ML estimates for possibly hypothetical materials:

With ML-r2SCAN, we obtain for the Cu(Br) alloy at 650 K a ΔG_seg (bulk → GB) of -1.1 eV.
With ML-r2SCAN, we obtain for the W(Pd) alloy at 900 K a ΔG_seg (bulk → GB) of -1.5 eV.
Calculations on Mg in Ag at 500 K with ML-r2SCAN yield a ΔG_seg (bulk → GB) of -0.1 eV.
With ML-r2SCAN, we obtain for the Pt(I) alloy at 900 K a ΔG_seg (bulk → GB) of -1.0 eV.
Calculations on the Al(Fe) alloy at 500 K with ML-r2SCAN yield a ΔG_seg (bulk → GB) of -0.4 eV.
Calculations on Se dissolved in Co (hcp) at 800 K with ML-r2SCAN yield a ΔG_seg (bulk → GB) of -0.7 eV.
Calculations on the Rh(Ba) alloy at 400 K with ML-r2SCAN yield a ΔG_seg (bulk → GB) of -2.2 eV.
Calculations on the Cu(Se) alloy at 650 K with ML-r2SCAN yield a ΔG_seg (bulk → GB) of -0.8 eV.